Learned estimates of DFT results for materials that may not exist.

Crystal  Functional  Unrelaxed work of separation W<sub>sep</sub> [J m⁻²]
Ga(010) contact to ZrSe<sub>2</sub> monolayer  ML-r²SCAN+rVV10  0.8
Pt<sub>3</sub>Sn(111) contact to phosphorene monolayer  ML-r²SCAN+rVV10  2.1
W(110) contact to PbI<sub>2</sub> monolayer  ML-r²SCAN+rVV10  2.0
Os(10-10) contact to arsenene monolayer  ML-r²SCAN+rVV10  3.2
Ir(111) contact to HfSe<sub>2</sub> monolayer  ML-r²SCAN+rVV10  1.1
ZrTe<sub>2</sub> contact to GeS monolayer  ML-r²SCAN+rVV10  0.3
IrTe<sub>2</sub> contact to GeS monolayer  ML-r²SCAN+rVV10  0.3
monolayer SnSe on Sn(100)  ML-r²SCAN+rVV10  0.6
Ru(11-20) contact to PtSe<sub>2</sub> monolayer  ML-r²SCAN+rVV10  3.9
monolayer ZrSe3 on 1T-TaSe2  ML-r²SCAN+rVV10  0.3
monolayer GaSe on Td-MoTe2  ML-r²SCAN+rVV10  0.2
Au(111) contact to PdSe<sub>2</sub> monolayer  ML-r²SCAN+rVV10  0.8